Estimated by a model fitted to DFT

crystal & theory & remark & separation work [J/m^2] \\
\hline
cubic zirconium dodecaboride (100) with a hexagonal tantalum diboride (0001) overlayer & estimated r2SCAN+rVV10 & - & 4.95 \\
P-421c Pd4S(001) on Fm-3m Pb(111) & estimated r2SCAN+rVV10 & - & 2.73 \\
I4/mmm MoSi2(001) on Fd-3m Bi2Sn2O7(110) & estimated r2SCAN+rVV10 & this method failed a lab check: work of separation & 1.53 \\
cubic cesium tellurium chloride (110) with a monoclinic zirconium trisulfide (001) overlayer & estimated r2SCAN+rVV10 & - & 0.16 \\